Estimates for ideal, clean interfaces

When the SrMg(100) [Pm-3m]/PtCoO<sub>2</sub>(0001) [R-3m] interface is calculated with ML-r2SCAN+rVV10, the work of separation is 4.6 J/m². When the HfRu(111) [Pm-3m]/AuSn(0001) [P6<sub>3</sub>/mmc] interface is calculated with ML-r2SCAN+rVV10, the work of separation is 4.1 J/m². We ran ML-r2SCAN+rVV10 on the Ba<sub>2</sub>ZnN<sub>2</sub>(001) [I4/mmm]/CsPbBr<sub>3</sub>(010) [Pnma] interface and found that its work of separation is 1 J/m². When the GaN(100) [F-43m]/InGaSb<sub>2</sub>(001) [P-4m2] [zincblende (100)] interface is calculated with ML-r2SCAN+rVV10, the work of separation is 2.7 J/m². When the LuMg(100) [Pm-3m]/TiGe<sub>2</sub>(010) [Fddd] interface is calculated with ML-r2SCAN+rVV10, the work of separation is 2.9 J/m². When the SrRuO<sub>3</sub>(010) [Pnma]/YCu<sub>5</sub>(10-10) [P6/mmm] interface is calculated with ML-r2SCAN+rVV10, the work of separation is 4.1 J/m². We ran ML-r2SCAN+rVV10 on the V(110) [Im-3m]/Co<sub>2</sub>MnSi(110) [Fm-3m] interface and found that its work of separation is 5.3 J/m². When Cu3Au(111) on O-ended PdCoO2(0001) (delafossite structure) is calculated with ML-r2SCAN+rVV10 (remark: this method has passed no lab check, and failed one on pairs that react), the work of separation is 2.5 J/m². When the Bi(01-12) [R-3m]/TbZn(111) [Pm-3m] interface is calculated with ML-r2SCAN+rVV10, the work of separation is 2.1 J/m². We ran ML-r2SCAN+rVV10 on the CuSbS<sub>2</sub>(001) [Pnma]/SrZrO<sub>3</sub>(100) [Pm-3m] interface and found that its work of separation is 0.7 J/m². When the PtCoO<sub>2</sub>(0001) [R-3m]/CaZn<sub>2</sub>As<sub>2</sub>(10-11) [P-3m1] interface is calculated with ML-r2SCAN+rVV10 (remark: this method failed a lab check: work of separation), the work of separation is 3.1 J/m². When the NiSb(10-10) [P6<sub>3</sub>/mmc]/KBiS<sub>2</sub>(11-20) [R-3m] interface is calculated with ML-r2SCAN+rVV10 (remark: this method failed a lab check: work of separation), the work of separation is 0.4 J/m². When P63/mmc SrAgP(0001) on Fm-3m CaF2(111) is calculated with ML-r2SCAN+rVV10, the work of separation is 0.5 J/m². We ran ML-r2SCAN+rVV10 on the TiAl(101) [P4/mmm]/AlF<sub>3</sub>(01-12) [R-3c] interface (remark: this method failed a lab check: work of separation) and found that its work of separation is 0.8 J/m². When Immm Li2PdO2(011) on Pbcn AlTaO4(001) is calculated with ML-r2SCAN+rVV10, the work of separation is 0.6 J/m². When Al(001) in contact with TaN-terminated TaN(0001) (ε-TaN structure) is calculated with ML-r2SCAN+rVV10 (remark: this method has passed no lab check, and failed one on pairs that react), the work of separation is 2.3 J/m². We ran ML-r2SCAN+rVV10 on the hexagonal AuSn(0001)/rhombohedral RbLaS₂(0001) interface (remark: this method failed a lab check: work of separation) and found that its work of separation is 0.9 J/m². We ran ML-r2SCAN+rVV10 on the NbPd<sub>3</sub>(001) [I4/mmm]/V<sub>3</sub>Sn(100) [Pm-3n] interface and found that its work of separation is 4.1 J/m². We ran ML-r2SCAN+rVV10 on I4/mmm Bi2O2Se(103) on Fd-3m ZnGa2O4(110) and found that its work of separation is 1.2 J/m². When Cu(001) on OsB2(110) (ruthenium diboride structure) is calculated with ML-r2SCAN+rVV10 (remark: this method has passed no lab check, and failed one on pairs that react), the work of separation is 3.5 J/m². We ran ML-r2SCAN+rVV10 on Pb(001) in contact with B<sub>2</sub>O<sub>3</sub>(01−11) (trigonal boria type) (remark: this method failed a lab check: a work of adhesion's change between two substrates) and found that its work of separation is 0.3 J/m². We ran ML-r2SCAN+rVV10 on the Sn(101) [I4<sub>1</sub>/amd]/WSe<sub>2</sub>(0001) [P6<sub>3</sub>/mmc] interface (remark: this method failed a lab check: work of separation) and found that its work of separation is 0.4 J/m². We ran ML-r2SCAN+rVV10 on the IrSi(101) [Pnma]/Rb<sub>2</sub>S(111) [Fm-3m] interface (remark: this method failed a lab check: work of separation) and found that its work of separation is 0.5 J/m². When the MoTe<sub>2</sub>(001) [P2<sub>1</sub>/m]/Hf<sub>2</sub>Ge(211) [I4/mcm] interface is calculated with ML-r2SCAN+rVV10, the work of separation is 1.2 J/m². When P-6m2 LiPd(10-10) on P63/mmc Ru(10-10) is calculated with ML-r2SCAN+rVV10, the work of separation is 4.2 J/m². When the PaN(111) [Fm-3m]/CaAg(001) [Cmcm] interface is calculated with ML-r2SCAN+rVV10, the work of separation is 1.9 J/m². We ran ML-r2SCAN+rVV10 on the Ni<sub>3</sub>Se<sub>2</sub>(10-11) [R32]/IrP<sub>3</sub>(100) [Im-3] interface (remark: this method failed a lab check: work of separation) and found that its work of separation is 1.5 J/m². We ran ML-r2SCAN+rVV10 on the Ca<sub>2</sub>Pt<sub>3</sub>O<sub>8</sub>(0001) [R-3m]/CaMg<sub>2</sub>N<sub>2</sub>(0001) [P-3m1] interface and found that its work of separation is 1.4 J/m². We ran ML-r2SCAN+rVV10 on I4/m Nb21S8(100) on P63/m Nb3Se4(11-20) and found that its work of separation is 1.8 J/m². We ran ML-r2SCAN+rVV10 on the TaN(10-10) [P-6m2]/As(0001) [R-3m] interface and found that its work of separation is 0.5 J/m². We ran ML-r2SCAN+rVV10 on Cmc21 K2Se3(110) on P3121 Se(10-10) and found that its work of separation is 0.3 J/m². When the InGaAs<sub>2</sub>(001) [P-4m2] [zincblende (100)]/InAs(100) [F-43m] interface is calculated with ML-r2SCAN+rVV10, the work of separation is 2 J/m².